{"formula": "amorphous GaO₁.₂₉N₀.₁₄ deposited on ML MoS₂", "xc": "ML-r²SCAN with hybrid band edges", "remark": "a learned potential made the glass; this method failed a lab check", "electron barrier [eV]": 0.17}
{"formula": "amorphous B₀.₆Ta₀.₄O₁.₉ deposited on SiGe", "xc": "ML-r²SCAN with hybrid band edges", "remark": "a learned potential made the glass; this method failed a lab check", "electron barrier [eV]": 1.41}
{"formula": "amorphous SrTiO₃ deposited on Ge", "xc": "ML-r²SCAN with hybrid band edges", "remark": "a learned potential made the glass; this method failed a lab check", "electron barrier [eV]": 2.34}
{"formula": "amorphous Al2Hf2O7 on In2AsP", "xc": "ML-r²SCAN with hybrid band edges", "remark": "a learned potential made the glass; this method failed a lab check", "electron barrier [eV]": 3.26}
{"formula": "amorphous Be₀.₉Ca₀.₁O deposited on ML MoTe₂", "xc": "ML-r²SCAN with hybrid band edges", "remark": "a learned potential made the glass; this method failed a lab check", "electron barrier [eV]": 3.34}
{"formula": "amorphous Ta₀.₉Ga₀.₁O₂.₄ deposited on 4H-SiC", "xc": "ML-r²SCAN with hybrid band edges", "remark": "a learned potential made the glass; this method failed a lab check", "electron barrier [eV]": 0.37}
{"formula": "amorphous Ba₀.₇Si₀.₃O₀.₉₅N₀.₂₄ deposited on GaN", "xc": "ML-r²SCAN with hybrid band edges", "remark": "a learned potential made the glass; this method failed a lab check", "electron barrier [eV]": 0.99}
{"formula": "amorphous Sc0.8Ca0.2O1.4 on Ge", "xc": "ML-r²SCAN with hybrid band edges", "remark": "a learned potential made the glass; this method failed a lab check", "electron barrier [eV]": 2.70}
{"formula": "amorphous NdO₀.₉₁N₀.₃₉ deposited on GaAs", "xc": "ML-r²SCAN with hybrid band edges", "remark": "a learned potential made the glass; this method failed a lab check; 4f levels left out", "electron barrier [eV]": 0.87}
{"formula": "amorphous Dy0.6Ta0.4O1.16N0.5 on monolayer WSe2", "xc": "ML-r²SCAN with hybrid band edges", "remark": "a learned potential made the glass; this method failed a lab check; 4f levels left out", "electron barrier [eV]": 1.73}
{"formula": "amorphous Sm₀.₇Zr₀.₃O₁.₄₁N₀.₁₆ deposited on InSb", "xc": "ML-r²SCAN with hybrid band edges", "remark": "a learned potential made the glass; this method failed a lab check; 4f levels left out", "electron barrier [eV]": 2.80}
{"formula": "amorphous Ga0.8Ba0.2O1.4 on Ge", "xc": "ML-r²SCAN with hybrid band edges", "remark": "a learned potential made the glass; this method failed a lab check", "electron barrier [eV]": 0.96}